Zr2CN [P4/nmm] / ML-DFT-r2SCAN / G 174 GPa
Y$_{2}$ZnSe$_{4}$ [#227] / ML-DFT-r2SCAN / ε(0) 14.9
Nb$_{3}$Sn contact on InGaAs$_{2}$(001) / ML-DFT-r2SCAN / interfacial energy γ 0.36 J/m2
β-Al1.25Ga0.75O3/β-Al1.5Ga0.5O3 on β-Al0.5Ga1.5O3(−201) / an ML model of a dielectric-dependent hybrid + SOC (remark: this method failed a lab check) / CBO (β-Al$_{1.5}$Ga$_{0.5}$O$_{3}$ − β-Al$_{1.25}$Ga$_{0.75}$O$_{3}$) 0.18 eV